Estimated by a model fitted to DFT

At the estimated DFT-HSE06 level, the complex formed by Ga-site Ni and C in an interstitial position in alpha-GaN shows a binding energy of the complex for (Ni_Ga-Cᵢ)⁻ from Ni_Ga⁻ + Cᵢ⁰ (energy cost of separating the pair) of 0.94 eV.
At the surrogate DFT-HSE06 level, the complex formed by Mn in an interstitial position and Mn in an interstitial position in diamond cubic Si shows a binding energy of the complex for neutral pair from neutral constituents (energy cost of separating the pair) of 1.13 eV.
At the ML-predicted DFT-HSE06 level, the complex formed by an O vacancy and K in an interstitial position in rutile GeO₂ (P4₂/mnm, tetragonal) shows a binding energy of the complex for neutral pair from neutral constituents (energy cost of separating the pair) of 0.69 eV.
At the estimated DFT-HSE06 level, the complex formed by C-site B and N in an interstitial position in 4H-SiC (P6₃mc, hexagonal) shows a binding energy of the complex for (B_C-Nᵢ)⁺ from B_C⁰ + Nᵢ⁺ (energy cost of separating the pair) of 2.57 eV.
At the ML-DFT-HSE06 level, the complex formed by Sn-site Zn and Be in an interstitial position in rutile SnO₂ shows a binding energy of the complex for neutral pair from neutral constituents (energy cost of separating the pair) of 6.14 eV.
According to ML-estimated DFT-HSE06, the complex formed by N-site O and B-site P in zinc-blende BN has a binding energy of the complex for (O_N-P_B)⁺ from O_N⁺ + P_B⁰ (energy cost of separating the pair) of 2.21 eV.
At the ML-predicted DFT-HSE06 level, the complex formed by In-site Hf and Ga-site Ti in InGaZnO₄ (P2/m, monoclinic) (chemically ordered alloy) shows a binding energy of the complex for (Hf_In-Ti_Ga)²⁺ from Hf_In⁺ + Ti_Ga⁺ (energy cost of separating the pair) of -0.12 eV.
At the ML-DFT-HSE06 level, the complex formed by O-site S and Zr-site W in ordered Hf₀.₅Zr₀.₅O₂ (Pc, monoclinic) (chemically ordered alloy) shows a binding energy of the complex for Fermi level at the host's own trapped hole's level (energy cost of separating the pair) of -1.59 eV.
At the ML-DFT-HSE06 level, the complex formed by Al-site In and interstitial N in wurtzite AlN shows a binding energy of the complex for (In_Al-Nᵢ)⁻ from In_Al⁰ + Nᵢ⁻ (energy cost of separating the pair) of -0.08 eV.
According to ML-estimated DFT-HSE06, N on C's site next to interstitial K in C (Fd-3m) has a binding energy of the complex for E_F at midgap (energy cost of separating the pair) of 0.05 eV.
According to ML-predicted DFT-HSE06, the complex formed by Si-site K and vanadium in an interstitial position in zircon-type HfSiO₄ has a binding energy of the complex for (K_Si-vanadiumᵢ)⁰ from K_Si²⁻ + vanadiumᵢ²⁺ (energy cost of separating the pair) of 3.5 eV.
According to ML-DFT-HSE06, In on Zr's site next to Si on Zr's site in monoclinic ZrO2 (P21/c) has a binding energy of the complex for neutral pair from neutral constituents (energy cost of separating the pair) of 0.76 eV.
According to surrogate DFT-HSE06, the complex formed by Si-site Zn and H in an interstitial position in beta-Si₃N₄ has a binding energy of the complex for (Zn_Si-Hᵢ)⁻ from Zn_Si²⁻ + Hᵢ⁺ (energy cost of separating the pair) of 2.06 eV.
According to ML-predicted DFT-HSE06, the complex formed by As on the Ga site and Ga-site In in zinc-blende GaAs (F4̄3m, cubic) has a binding energy of the complex for E_F at midgap (energy cost of separating the pair) of 0.03 eV.
At the ML-DFT-HSE06 level, the complex formed by Cu in an interstitial position and Cu in an interstitial position in low quartz (SiO₂) shows a binding energy of the complex for (Cuᵢ-Cuᵢ)³⁺ from Cuᵢ⁺ + Cuᵢ²⁺ (energy cost of separating the pair) of -1.39 eV.
At the estimated DFT-HSE06 level, the complex formed by O-site F and Si-site Hf in zircon-type ZrSiO₄ shows a binding energy of the complex for (F_O-Hf_Si)⁻ from F_O⁻ + Hf_Si⁰ (energy cost of separating the pair) of 0.58 eV.
At the surrogate DFT-HSE06 level, Al on Hf's site next to interstitial O in monoclinic HfO2 (P21/c) shows a binding energy of the complex for (Al_Hf-Oᵢ)³⁻ from Al_Hf⁻ + Oᵢ²⁻ (energy cost of separating the pair) of 0.03 eV.
At the ML-DFT-HSE06 level, the complex formed by In-site Mn and K in an interstitial position in ZB InP shows a binding energy of the complex for E_F at midgap (energy cost of separating the pair) of 0.5 eV.
According to ML-DFT-HSE06, the complex formed by interstitial Ga and interstitial Ga in β-Ga₂O₃ (C2/m, monoclinic) has a binding energy of the complex for E_F at the CBM (energy cost of separating the pair) of 0.69 eV.
According to surrogate DFT-HSE06, Mg on Be's site next to Ti on Be's site in wurtzite BeO (P63mc) has a binding energy of the complex for (Mg_Be-Ti_Be)²⁺ from Mg_Be⁰ + Ti_Be²⁺ (energy cost of separating the pair) of 0.04 eV.
According to estimated DFT-HSE06, the complex formed by O-site Cl and Zn-site Re in wurtzite ZnO (P6₃mc, hexagonal) has a binding energy of the complex for E_F at the CBM (energy cost of separating the pair) of -0.78 eV.
According to ML-estimated DFT-HSE06, O on Sc's site next to interstitial C in cubic Sc2O3 (Ia-3) has a binding energy of the complex for (O_Sc-Cᵢ)²⁺ from O_Sc⁰ + Cᵢ²⁺ (energy cost of separating the pair) of 3.78 eV.
At the estimated DFT-HSE06 level, the complex formed by Al-site La and Al-site Sc in sapphire (Al₂O₃) shows a binding energy of the complex for (La_Al-Sc_Al)⁺ from La_Al⁺ + Sc_Al⁰ (energy cost of separating the pair) of 0.38 eV.
According to ML-predicted DFT-HSE06, the complex formed by Sn-site Li and Fe in an interstitial position in tetragonal SnO has a binding energy of the complex for E_F at midgap (energy cost of separating the pair) of 1.19 eV.
According to surrogate DFT-HSE06, the complex formed by Ti-site B and an O vacancy in anatase TiO₂ (I4₁/amd, tetragonal) has a binding energy of the complex for (B_Ti-V_O)⁺ from B_Ti⁻ + V_O²⁺ (energy cost of separating the pair) of 0.85 eV.
At the ML-predicted DFT-HSE06 level, the complex formed by B-site Ca and B-site Zn in cubic BAs shows a binding energy of the complex for (Ca_B-Zn_B)²⁻ from Ca_B⁻ + Zn_B⁻ (energy cost of separating the pair) of -0.46 eV.
According to estimated DFT-HSE06, a Te-vacancy complex in α-Ge has a binding energy of the complex for neutral pair from neutral constituents (energy cost of separating the pair) of 3.06 eV.
At the ML-estimated DFT-HSE06 level, the complex formed by La-site In and La-site Mn in A-La₂O₃ shows a binding energy of the complex for E_F at the CBM (energy cost of separating the pair) of -0.39 eV.
At the ML-DFT-HSE06 level, Fe on Mo's site next to Re on Mo's site in 2H-MoS2 (P63/mmc) shows a binding energy of the complex for neutral pair from neutral constituents (energy cost of separating the pair) of -0.08 eV.